These calculated values have been blurred a little, so none is exact

| compound | system | method | remark | result |
|---|---|---|---|---|
| beta-SiC | complex of B at a site normally held by C and substitutional N on the C site at nearest-neighbour separation | approximate HSE06 | - | binding energy of the pair in charge state +1 -0.45 eV |
| m-HfO2 | complex of one Ca atom in place of a host Hf atom and Zr occupying one Hf site at nearest-neighbour separation | approximate HSE06 | the host may rearrange around Ca_Hf–Zr_Hf(0) | ε(0/-2) referenced to the valence band edge 1.15 eV |
| wurtzite AlN | Ge on Al's site next to Sc on Al's site | approximate HSE06 | - | binding energy of the pair in charge state -1 1.04 eV |
| monoclinic ZrO2 | Y occupying one Zr site and Ca occupying one Zr site side by side | approximate HSE06 | the host may rearrange around Ca_Zr–Y_Zr(0); the host may rearrange around Ca_Zr–Y_Zr(-1) | transition level for 0/-1 relative to the VBM 0.89 eV |